# Approximate values from a learned model for real and hypothetical materials (not first-principles results)

ML-r2SCAN+rVV10 with HSE06 band edges run on Pt3Sn(111) on GeO2(100) (rutile structure) finished: electron barrier = -0.08 eV
an ML model of the study of adsorption in HSE06+D4 (starting from r2SCAN's structures) run on Ca2BeSe2(130) (Cmc21) finished: adsorption energy of O by HSE06+D4 = -1.96 eV
ML-r2SCAN run on TaV4Co2Ru7 (P42/nmc) finished: plasma frequency = 2.97 eV
ML-r2SCAN+rVV10 run on PdHfF6 (Pm) (remark: without LO-TO splitting) finished: top optical phonon = 643 cm-1
ML-r2SCAN run on Mg2Tl2CrGaF12 (P31m) finished: hole mass = 20.6 m_e
ML-r2SCAN with HSE06 band edges run on PrScO3 (Pnma), vacant Sc site, in the growth limit that most favours this defect (remark: further charges may be stable) finished: formation energy with Fermi level in mid gap = 0.46 eV
ML-r2SCAN run on nordenskiöldine (CaSn(BO3)2) finished: mean lattice thermal conductivity with one isotope of each element at 300 K by the Boltzmann equation in r2SCAN = 11.3 W/(m K)
ML-r2SCAN with HSE06 band edges run on MgTiRuSi (F-43m), N on the Ru site, in the growth limit that most favours this defect (remark: further charges may be stable) finished: formation energy with Fermi level in mid gap = 3.50 eV
ML-r2SCAN+rVV10 with HSE06 band edges run on LuVO4(100)/cubic ZrO2(110) finished: valence offset (film less substrate) = -0.96 eV
ML-r2SCAN+rVV10 run on glassy Ge40Si17Se43 (at.%) (remark: a learned potential made the glass) finished: Young's modulus = 37.2 GPa
ML-r2SCAN+rVV10 run on CaLaMg2 (P4/mmm) finished: energy of formation = -0.09 eV/atom
ML-r2SCAN run on Mn2Co3Sb6As3Os4 (P63/mmc), (11-20) surface finished: work function = 4.61 eV